Calculated results with some random noise added

α-quartz SiO2, nearest-neighbor pair of P replacing a Si atom and Ga in place of one Si atom by approximate HSE06 (remark: the host may rearrange around Ga_Si–P_Si(-2)) -> pair binding energy (Ga_Si(-1) + P_Si(-1) → Ga_Si–P_Si(-2)) 0.38 eV
alpha-quartz GeO2 (space group P3121), Hf in place of one Ge atom paired with Si in place of one Ge atom by approximate HSE06 -> binding energy (positive if they attract) (between neutral defects) 0.11 eV
monoclinic ZrO2, Y-on-Zr substitution as a nearest neighbour of Nb occupying one Zr site by approximate HSE06 -> binding energy (positive if they attract) (between neutral defects) 3.65 eV
β-Ga2O3, Hf on Ga's site next to Li on Ga's site by approximate HSE06 -> binding energy of the pair in charge state +2 -0.28 eV